Rough figures, taken from calculations and perturbed at random.

If approximate DFT-HSE06 is used for a complex of a carbon-on-oxygen substitution and a titanium-on-indium substitution in bixbyite diindium trioxide (Ia-3, No. 206) (remark: the host may rearrange around C_O–Ti_In(+5); C_O–Ti_In(+5) may not be converged), the resulting metastable transition level below conduction band (+5/+4) is about 0.28 eV.
Approximate PBE0 puts the binding energy (positive if they attract) (N_O(+5) + Y_Hf(0) → N_O–Y_Hf(+5)) for a complex of a nitrogen-on-oxygen substitution and an yttrium-on-hafnium substitution in monoclinic hafnium(IV) oxide (P2_1/c, No. 14) (remark: the host may rearrange around N_O–Y_Hf(+5); N_O–Y_Hf(+5) may not be converged; N_O(+5) may not be converged) at 1.23 eV.
The approximate DFT-r2SCAN prediction for the lowest energy found relative to the nearest pair (charge 0, 4.21 Å apart) of F on O's site next to N on O's site in MgO (Fm-3m) is about 0.03 eV.
Entry for In0.6875Ga0.3125As0.0625P0.9375/In0.4375Ga0.5625P on GaAs(001): approximate HSE06+SOC hole barrier from the first layer into the second = about 0.23 eV.
For reference, the approximate HSE06+SOC hole barrier from the first layer into the second for GaP/AlAs0.1875P0.8125 on GaP(001) is about 0.70 eV.
The approximate DFT-HSE06 number for the transition level below conduction band (+2/+1) of a complex of a carbon-on-oxygen substitution and a carbon-on-oxygen substitution in monoclinic zirconium(IV) oxide (remark: a level of C_O–C_O may be missing) is 1.59 eV.
[approximate DFT-HSE06] The metastable transition level below conduction band (+2/+1) for a complex of a gallium-on-silicon substitution and a nitrogen-on-oxygen substitution in low quartz (silicon(IV) oxide) is about 6.83 eV.
If you need the hole barrier for an a-Mg0.7Hf0.3O0.95N0.24/Si stack (remark: a learned potential made the glass; this method failed its lab check), approximate r2SCAN with hybrid band edges gives about 2.56 eV.
The approximate r2SCAN+rVV10 with HSE06 band edges data give the hole barrier from the lower sheet into the upper for a Bi2Te2Se/MoS2 heterobilayer (remark: this method failed a lab check: barrier for holes) as -0.80 eV.
System: scandium sitting on gallium or indium sites where the In0.25Ga0.75As layer meets the underlying GaAs(001) (1.56×10¹⁴ per cm²); functional: approximate DFT-HSE06; energy relative to the main interface site (in place of Ga, in the interior of GaAs): about 0.29 eV.
